Task: estimate the ML-r2SCAN+D3 result for a-S₆₃Sb₂₂Te₁₅ (remark: a learned potential made the glass).
Answer: formation energy 0.0 eV/atom

Q: What does ML-r2SCAN+D3 give for amorphous Sb18Ge12Si12Te58 (remark: a learned potential made the glass)?
A: The formation energy is 0.0 eV/atom.

Q: What does ML-r²SCAN give for a-Si₀.₆₈Sc₀.₂₆Hf₀.₀₆O₁.₃₈N₀.₃₂ (remark: a learned potential made the glass)?
A: The formation energy is -2.7 eV/atom.

Q: What does ML-r2SCAN+D3 give for a-S₇₅Si₂₁As₄ (remark: a learned potential made the glass)?
A: The formation energy is -0.4 eV/atom.

Task: estimate the ML-r²SCAN result for a-SiO₂-Al₂O₃-MgO (36.9 mol% MgO and 19 mol% Al₂O₃, balance SiO₂) (remark: a learned potential made the glass).
Answer: formation energy -3.0 eV/atom

Q: What does ML-r²SCAN give for a-ZrO₂-Al₂O₃-SiO₂ (17.6 mol% Al₂O₃ and 14.1 mol% SiO₂, balance ZrO₂) (remark: a learned potential made the glass)?
A: The formation energy is -3.2 eV/atom.

Q: What does ML-r2SCAN+D3 give for a-As₆₅Sb₃₅ (remark: a learned potential made the glass)?
A: The formation energy is 0.0 eV/atom.

Q: What does ML-r²SCAN give for a-Mg₀.₉Sc₀.₁O₀.₆₄N₀.₂₇ (remark: a learned potential made the glass)?
A: The formation energy is -2.1 eV/atom.

Q: What does ML-r²SCAN give for amorphous Si55Y45 oxynitride with 37% N (remark: a learned potential made the glass)?
A: The formation energy is -2.6 eV/atom.

Q: What does ML-r2SCAN+D3 give for a-S₇₆Ga₁₇Si₇ (remark: a learned potential made the glass)?
A: The formation energy is -0.3 eV/atom.

Task: estimate the ML-r²SCAN result for amorphous Ge78Mg22 oxynitride with 22% N (remark: a learned potential made the glass).
Answer: formation energy -1.9 eV/atom

Task: estimate the ML-r2SCAN+D3 result for a-Se₇₂Te₁₃Ga₁₁Ge₄ (remark: a learned potential made the glass).
Answer: formation energy -0.1 eV/atom

Task: estimate the ML-r2SCAN+D3 result for a-Si₄₂S₃₈Ga₂₀ (remark: a learned potential made the glass).
Answer: formation energy -0.4 eV/atom

Task: estimate the ML-r²SCAN result for amorphous Sb61La39 oxynitride with 40% N (remark: a learned potential made the glass).
Answer: formation energy -1.7 eV/atom

Task: estimate the ML-r²SCAN result for a-Si₀.₆₄Y₀.₃₆O₁.₃₇N₀.₃ (remark: a learned potential made the glass).
Answer: formation energy -2.9 eV/atom

Q: What does ML-r²SCAN give for a-Si₀.₇₂Y₀.₂₈O₁.₇N₀.₁₁ (remark: a learned potential made the glass)?
A: The formation energy is -3.0 eV/atom.

Q: What does ML-r²SCAN give for amorphous Fe60La24Ta10Ga6 oxide (remark: a learned potential made the glass)?
A: The formation energy is -2.7 eV/atom.

Q: What does ML-r²SCAN give for a-Si₀.₉₆La₀.₀₄O₁.₂₅N₀.₄₉ (remark: a learned potential made the glass)?
A: The formation energy is -2.3 eV/atom.

Task: estimate the ML-r²SCAN result for amorphous Si40Ta37Ti23 oxide (remark: a learned potential made the glass).
Answer: formation energy -2.9 eV/atom

Task: estimate the ML-r2SCAN+D3 result for a-Te₄₆As₄₂Ga₁₂ (remark: a learned potential made the glass).
Answer: formation energy 0.0 eV/atom

Task: estimate the ML-r2SCAN+D3 result for a-Ge₃₅S₂₆Se₂₃Al₁₆ (remark: a learned potential made the glass).
Answer: formation energy -0.4 eV/atom

Q: What does ML-r2SCAN+D3 give for a-Se₅₃Te₂₉Ge₁₂Ga₆ (remark: a learned potential made the glass)?
A: The formation energy is -0.1 eV/atom.

Task: estimate the ML-r²SCAN result for a-Sc₂O₃-SiO₂-MgO (38.9 mol% Sc₂O₃ and 11.1 mol% MgO, balance SiO₂) (remark: a learned potential made the glass).
Answer: formation energy -3.3 eV/atom

Task: estimate the ML-r²SCAN result for amorphous La55Sc36Si9 oxide (remark: a learned potential made the glass).
Answer: formation energy -3.5 eV/atom